# Approximate values from a learned model for known or invented materials (not simulated directly)

[ML-r2SCAN with HSE06's shift] glassy Sb12Sn13Ge18Te57 (remark: a learned potential made the glass; this method failed a lab check): estimated Tauc-plot optical bandgap = 0.42 eV
[ML-r2SCAN with HSE06's shift] glassy 46.5SrO–37.2ZrO2–16.3Bi2O3 (mol%) (remark: a learned potential made the glass; this method failed a lab check): estimated Tauc-plot optical bandgap = 3.69 eV